Surrogate-model predictions

Q: What does surrogate HSE06 give for Be replacing Ga neighboring Sb replacing Ga in GaP?
A: The binding energy for (Be_{Ga}-Sb_{Ga})′ formed from Be_{Ga}′ + Sb_{Ga}^{×} (positive if bound) is 0.19 eV.

Task: estimate the surrogate HSE06 result for Mg on Sc's site next to W on Sc's site in cubic Sc2O3 (space group Ia-3).
Answer: binding energy for (Mg_{Sc}-W_{Sc})^{••} formed from Mg_{Sc}′ + W_{Sc}^{•••} (positive if bound) 0.93 eV